ML estimates (not calculations)

* Ba2CuZnO2Se2 (P3m1), neutral V_O, O-rich growth conditions: ML-r²SCAN formation energy 2.4 eV
* Ti(0001) on ZrO2(100) (polar orthorhombic hafnia structure): ML-r2SCAN+rVV10 with HSE06 band edges electron barrier 1.0 eV